ML-hybrid DFT (HSE06) gives BaPbV2O7 [Pm] an estimated energy gap including spin-orbit interaction of 4.17 eV.
ML-r2SCAN+rVV10 predicts that AuAg4Te5 [I4/m] has an abs. cross section per particle volume (small sphere in water, 400–700 nm) of 33.3 μm²/μm³.
ML-DFT (r2SCAN) gives ordered HgTe0.75Se0.25 [P-43m] a 11 component of the elastic stiffness tensor in Voigt notation of 50 GPa.
ML-r2SCAN+rVV10 predicts that ZrBi7Sb7Se16S14 [Amm2] has a phonon free energy Fph(100 K) of 20.1 meV/atom.